# Output of a DFT surrogate

Si0.58Zr0.42O1.455N0.364 glass | ML-r2SCAN+rVV10 (remark: a learned potential made the glass) | gravimetric density: 3.76 g cm⁻³
90.7PbO–6Ga2O3–3.3La2O3 glass (mol%) | ML-r2SCAN+rVV10 (remark: a learned potential made the glass) | gravimetric density: 7.73 g cm⁻³